Machine-learning estimates, not calculations

ML-predicted r²SCAN gives S interstitial migration in zinc-blende ZnTe (q = 0) a migration barrier of 0.6 eV.

ML-predicted HSE gives the Ni_i–S_Si pair in zinc-blende Si0.5Ge0.5 (alloy with ordered site occupancy) a binding energy (positive if they attract) (Fermi level at the conduction band's bottom) of 0.44 eV.

ML-estimated HSE gives the Na_Hf–Mg_Hf pair in monoclinic hafnium oxide (remark: shallow levels aren't counted) a transition level below conduction band (0/-1) of 4.83 eV.

ML-HSE predicts that the Ga_i–Cu_Ga pair in beta-gallium oxide has a binding energy (positive if they attract) (Fermi level at the host's own trapped hole's level) of 0.66 eV.

ML-predicted HSE gives Li on Ga's site next to N on Ga's site in wurtzite GaN in P63mc a binding energy (positive if they attract) (Li_Ga(0) + N_Ga(+2) → Li_Ga–N_Ga(+2)) of 1.62 eV.

surrogate HSE gives the Si_Ge–In_Ge pair in diamond-cubic germanium a binding energy (positive if they attract) (between neutral defects) of 0 eV.

estimated HSE gives the Si_i–P_Si pair in diamond cubic silicon in Fd-3m, No. 227 a binding energy (positive if they attract) (P_Si(+1) + Si_i(0) → P_Si–Si_i(+1)) of 0.54 eV.

surrogate r²SCAN predicts that Co interstitial migration in fluorite-type calcium fluoride (q = 0) has a migration barrier of 1.05 eV.

ML-predicted HSE gives the S_O–In_Cu pair in cuprite (cuprous oxide) a binding energy (positive if they attract) (In_Cu(+1) + S_O(0) → In_Cu–S_O(+1)) of -0.07 eV.

estimated HSE predicts that the Cu_i–Ga_O pair in corundum (alumina) (remark: shallow levels aren't counted) has a transition level below conduction band (+7/+5) of 6.98 eV.

ML-estimated HSE gives the F_N–Be_B pair in h-boron nitride in P6_3/mmc, No. 194 a binding energy (positive if they attract) (between neutral defects) of 4.96 eV.

ML-estimated HSE predicts that the Na_i–H_i pair in 4H-silicon carbide in P6_3mc, No. 186 (remark: shallow levels aren't counted) has a transition level above valence band (+2/0) of 1.28 eV.

surrogate HSE gives Cu on Hf's site next to interstitial Fe in HfSiO4 in I41/amd a binding energy (positive if they attract) (Cu_Hf(0) + Fe_i(+3) → Cu_Hf–Fe_i(+3)) of 2.81 eV.

surrogate HSE predicts that the F_i–Be_In pair in bixbyite indium oxide (remark: shallow levels aren't counted) has a transition level above valence band (0/-1) of 1.37 eV.

ML-estimated HSE predicts that a vacancy of O next to a vacancy of Zr in monoclinic ZrO2 in P21/c (remark: shallow levels aren't counted) has a transition level above valence band (-2/-3) of 4.97 eV.

surrogate HSE predicts that Mg on Ga's site next to interstitial Ni in zinc-blende GaAs in F-43m has a binding energy (positive if they attract) (Mg_Ga(-1) + Ni_i(+2) → Mg_Ga–Ni_i(+1)) of 0.83 eV.